Estimates, from a fitted model

Table. ML-estimated band gap [eV].
AlInSe5Sr2 | 2.58
Ba0.94Nd0.06SnO3 | 3.62
triclinic I4InKO12 [P-1, #2] | 4.16
Na0.3K0.7NO2 | 3.23
Ca0.9Sr2.1B2N4 | 3.47
Cd3.84Hg0.16As2Br3 | 1.89
BiCO3 | 3.26
K2Mg3I8 | 4.58
Sr6Hf2Zn5N10 | 2.22
CaLa1.92Pr0.08Ti3O10 | 3.40
Li3O3SV | 3.01
V1.95P0.05PbO6 | 2.65
Zr0.5Sn0.5O2 | 4.79
Ag2K2Se4Ti | 1.83
cubic InAs0.13Sb0.87 [F-43m, #216] | 0.14
Nd2Zr1.6Hf0.4O7 | 4.77
CsErCuS3 | 2.01
AgEuO8S2 | 2.63
Mg3N1.9Ag0.1 | 2.89
CaGe2Rb2S9Y2 | 3.02
ZnAg2C4S4O0.1N3.9 | 3.52
CsCuEr2S4 | 2.08
CsDyMgTe3 | 2.08
Ba2NiSO6 [I4/m] | 3.81